Q: What does ML-r2SCAN meta-GGA give for Mg3PuO4F2 in P2?
A: The electronic dielectric constant is 3.39.